These calculated values have been blurred a little, so none is exact

[approximate hybrid DFT (HSE06)] zinc-blende GaSb [F-43m], vacancy of Sb next to interstitial H (remark: v_Sb–H_i can rearrange into a lower defect): (+2/0) defect level above the top of the valence band = 0.11 eV
[approximate hybrid DFT (HSE06)] HfZrO4 [Pc], F on O's site next to La on Hf's site, an ordered alloy: (−1/−2) defect level above the top of the valence band = 5.31 eV